SrPuHfPt₂ [No. 1] by ML-r2SCAN → plasma frequency 1.72 eV
Ba7Si15Sn2Ir9Au2 [P4/nmm] by ML-r2SCAN → plasma frequency 3.43 eV
Sr2IrMn [R3m] by ML-r2SCAN+rVV10 → plasma frequency 2.64 eV
Pd₂PtSb [No. 123] by ML-r2SCAN → plasma frequency 4.66 eV